Surrogate-model predictions

ML-r2SCAN+rVV10 run on Mo(100) covered by ThN(100) finished: work of separation = 2.92 J/m²
ML-r2SCAN+rVV10 run on YPt₃(111) covered by MgCu₂(111) finished: work of separation = 3.34 J/m²
ML-r2SCAN+rVV10 run on cubic HfO₂(111) covered by β-W(111) (remark: this method failed a lab check: work of separation) finished: work of separation = 2.53 J/m²
ML-r2SCAN+rVV10 run on InTe(110) covered by Pd₁₆S₇(110) finished: work of separation = 1.88 J/m²
ML-r2SCAN+rVV10 run on Rb₂PtS₂(011) covered by TiB₂(0001) (remark: this method failed a lab check: work of separation) finished: work of separation = 0.7 J/m²
ML-r2SCAN+rVV10 run on Fm-3m Al(111) on Pnma Sn2S3(001) (remark: this method failed a lab check: work of separation) finished: work of separation = 0.78 J/m²
ML-r2SCAN+rVV10 run on Sr-terminated orthorhombic perovskite-structured SrHfO₃(101) with a CuZn(110) overlayer (remark: this method failed a lab check: a work of adhesion's change between two substrates) finished: work of separation = 1.05 J/m²
ML-r2SCAN+rVV10 run on P63/mmc Ta2AlC(0001) on Pnma BaCO3(100) (remark: this method failed a lab check: work of separation) finished: work of separation = 1.36 J/m²
ML-r2SCAN+rVV10 run on P-3m1 Ni2In3(0001) on Pnma LaYO3(110) (remark: this method failed a lab check: work of separation) finished: work of separation = 0.96 J/m²
ML-r2SCAN+rVV10 run on Ru(0001) covered by NiSi₂(110) finished: work of separation = 4.26 J/m²
ML-r2SCAN+rVV10 run on Ra(110) covered by ZrGe(001) finished: work of separation = 1.32 J/m²
ML-r2SCAN+rVV10 run on Cmc21 Mg2PN3(100) on R-3c AlF3(0001) finished: work of separation = 0.55 J/m²
ML-r2SCAN+rVV10 run on I41/amd Sn(101) on Pm-3m FeRh(100) finished: work of separation = 2.91 J/m²
ML-r2SCAN+rVV10 run on Ta(111) covered by Bi₂Ir₂O₇(111) finished: work of separation = 4.34 J/m²
ML-r2SCAN+rVV10 run on rhombohedral MoB2-structured MoB₂(01−12) with a Pd(001) overlayer (remark: this method has passed no lab check, and failed one on pairs that react) finished: work of separation = 4.21 J/m²
ML-r2SCAN+rVV10 run on I-42d AgAlTe2(101) on Fm-3m CdF2(110) finished: work of separation = 0.8 J/m²